ML estimates for real and hypothetical materials (not calculations)

Task: estimate the ML-r2SCAN+SOC result for Ba5TiO4Cl6 [P4/mmm].
Answer: valence-band linear Rashba/Dresselhaus spin-splitting coefficient 0.0000 eV Å

Q: What does ML-r2SCAN+SOC give for K2GeSeS2 [C2/m]?
A: The valence-band linear Rashba/Dresselhaus spin-splitting coefficient is 0.0000 eV Å.

Task: estimate the ML-r2SCAN+SOC result for LaCu2O4 [I4_1/a].
Answer: valence-band linear Rashba/Dresselhaus spin-splitting coefficient 0.0000 eV Å

Task: estimate the ML-r2SCAN+SOC result for CdGa2O4 [Fd-3m].
Answer: valence-band linear Rashba/Dresselhaus spin-splitting coefficient 0.0000 eV Å

Task: estimate the ML-r2SCAN+SOC result for Na2Se2O5 [P21/m].
Answer: valence-band linear Rashba/Dresselhaus spin-splitting coefficient 0.0000 eV Å

Q: What does ML-r2SCAN+SOC give for K2ScAl6Si4F39 [Cc]?
A: The valence-band linear Rashba/Dresselhaus spin-splitting coefficient is 0.0578 eV Å.

Task: estimate the ML-r2SCAN+SOC result for Rb4Re2O9 [C2/c].
Answer: valence-band linear Rashba/Dresselhaus spin-splitting coefficient 0.0000 eV Å

Q: What does ML-r2SCAN+SOC give for C22H16P6O10Zn [P-1]?
A: The valence-band linear Rashba/Dresselhaus spin-splitting coefficient is 0.0000 eV Å.